Surrogate-model predictions for known or invented materials.

Crystal; Space group; Method; Effective mass of a hole (m*h) [m_e]
OsC4O2Br2; P4/nmm, #129; ML-r²SCAN+rVV10; 3.7
CaPb2SnSe4; P2/m; ML-r²SCAN+rVV10; 0.149
C6H6N4NiS2; P2_12_12_1, #19; ML-r²SCAN+rVV10; 6.7
NbTiYO6; Pna2_1, #33; ML-r²SCAN+U; 4.3